Estimates for ideal, clean interfaces

At the surrogate r2SCAN+rVV10 level, PdCu3(111) deposited on Ge2ON2(100) (remark: this method failed a lab check: work of separation) shows an ideal work of separation of 2.27 J/m2.

According to surrogate r2SCAN+rVV10, I41/amd GdVO4(100) on Fm-3m Rb2PtCl6(111) has an ideal work of separation of 0.5 J/m2.

According to surrogate r2SCAN+rVV10, CoPt(001) deposited on Cu15Si4(110) has an ideal work of separation of 4.13 J/m2.

According to surrogate r2SCAN+rVV10, Nb(110) deposited on Pt(110) has an ideal work of separation of 5.57 J/m2.

According to surrogate r2SCAN+rVV10, cubic GeTe(110) deposited on Sr3BiN(110) has an ideal work of separation of 0.8 J/m2.

According to surrogate r2SCAN+rVV10, TiH2(101) deposited on Os(0001) has an ideal work of separation of 3.89 J/m2.

At the surrogate r2SCAN+rVV10 level, Nb3Au(111) deposited on Pt6Si5(001) shows an ideal work of separation of 3.92 J/m2.

At the surrogate r2SCAN+rVV10 level, Sr(001) on an InTaO4(−111) substrate (remark: this method failed a lab check: a work of adhesion's change between two substrates) shows an ideal work of separation of 2.42 J/m2.

At the surrogate r2SCAN+rVV10 level, Fm-3m Cs2ZrCl6(100) on I23 Bi12SiO20(100) shows an ideal work of separation of 0.33 J/m2.

According to surrogate r2SCAN+rVV10, Fm-3m InTe(110) on P21/m ZrSe3(001) (remark: this method failed a lab check: work of separation) has an ideal work of separation of 0.34 J/m2.

According to surrogate r2SCAN+rVV10, Ta5N6(0001) deposited on InTe(111) has an ideal work of separation of 2.17 J/m2.

At the surrogate r2SCAN+rVV10 level, Pm-3m YbPd(110) on P-31m Ta2N(10-10) shows an ideal work of separation of 2.68 J/m2.

According to surrogate r2SCAN+rVV10, V2AlC(0001) deposited on Mo3Ge(100) has an ideal work of separation of 4.94 J/m2.

At the surrogate r2SCAN+rVV10 level, TaN(10-11) [P-62m] deposited on Ir2Si(010) shows an ideal work of separation of 3.65 J/m2.

At the surrogate r2SCAN+rVV10 level, Pm-3m FeRh(110) on Imma Zn2SnO4(010) [spinel (110)] (remark: this method failed a lab check: work of separation) shows an ideal work of separation of 3.67 J/m2.

At the surrogate r2SCAN+rVV10 level, CoGa3(100) deposited on Sn(110) shows an ideal work of separation of 1.57 J/m2.